{"compound": "Ba2ZnSi2", "space_group": "C2/m", "system": "(113) surface", "method": "ML-RPBE", "E_ads(N) from RPBE [eV]": -0.48}
{"compound": "Th3NbC4", "space_group": "Pm-3m", "system": "(211) surface", "method": "ML-RPBE", "E_ads(C) from RPBE [eV]": 1.79}
{"compound": "CaCdInNi3Au2", "space_group": "P1", "system": "(100) surface", "method": "an ML model of the study of adsorption in HSE06 (starting from r²SCAN's structures)", "E_ads(S) from HSE06 [eV]": -1.89}
{"compound": "Fe2Al5Ge3", "space_group": "Pmma", "system": "(111) surface", "method": "ML-BEEF-vdW, on RPBE's structures", "energy of adsorption E_ad of hydrogen at the BEEF-vdW level [eV]": -0.42}
{"compound": "FeRe4Rh4", "space_group": "I4/mmm", "system": "(001) surface", "method": "ML-RPBE", "E_ads(H) from RPBE [eV]": -0.39}
{"compound": "Y2Hf9ZrTe6C6(01-13)", "space_group": "P3m1", "method": "ML-r2SCAN meta-GGA", "r²SCAN adsorption energy of H [eV]": -1.02}
{"compound": "DyRh2In9", "space_group": "I41/amd", "system": "(110) surface", "method": "ML-RPBE", "*CO adsorption energy ΔE from RPBE [eV]": -1.28}
{"compound": "AlNbMoO7(1-12)", "space_group": "P-1", "method": "an ML model of the study of adsorption in HSE06+D4 (starting from r²SCAN's structures)", "ΔE_F* (HSE06+D4) [eV]": 0.98}
{"compound": "VC14Si(011)", "space_group": "Pmmm", "method": "ML-r2SCAN meta-GGA", "r²SCAN adsorption energy of NH2 [eV]": -1.16}
{"compound": "CrFeCo4Si2", "space_group": "P4/mmm", "system": "(100) surface", "method": "an ML model of the study of adsorption in HSE06 (starting from r²SCAN's structures)", "E_ads(O) from HSE06 [eV]": -0.92}
{"compound": "LaRu2Si2(001)", "space_group": "I4/mmm", "method": "ML-r2SCAN meta-GGA", "r²SCAN adsorption energy of H [eV]": -0.21}
{"compound": "V5Re4BPt4(0001)", "space_group": "P31m", "method": "ML-r2SCAN meta-GGA", "r²SCAN adsorption energy of NH3 [eV]": -1.06}